Surrogate-model predictions

ML-r²SCAN+rVV10 gives P63/mmc Os(10-10) on P63/mmc PdTe(0001) a work of separation of 3.35 J/m².
ML-r²SCAN+rVV10 gives Fm-3m Cu(111) on P41212 TeO2(110) (remark: this method failed a lab check: work of separation) a work of separation of 0.82 J/m².
ML-r²SCAN+rVV10 predicts that Li(110)/NaF(110) (rock salt type) (remark: this method failed a lab check: a work of adhesion's change between two substrates) has a work of separation of 0.81 J/m².
ML-r²SCAN+rVV10 predicts that I4/mcm Pt3Ge(112) on Cmcm TaB(001) has a work of separation of 4.89 J/m².
ML-r²SCAN+rVV10 gives a CaAg(001) (Cmcm)/ZnO(0001)A (P6₃mc) stack (remark: this method failed a lab check: work of separation) a work of separation of 2.91 J/m².
ML-r²SCAN+rVV10 predicts that a Dy(0001) (P6₃/mmc)/LiGa(111) (Fd-3m) stack has a work of separation of 1.66 J/m².
ML-r²SCAN+rVV10 gives I41/amd Sn(100) on Fd-3m ZrMo2(110) a work of separation of 3.3 J/m².
ML-r²SCAN+rVV10 gives a Pt(110) (Fm-3m)/NiSb₂(110) (Pnnm) stack a work of separation of 3.85 J/m².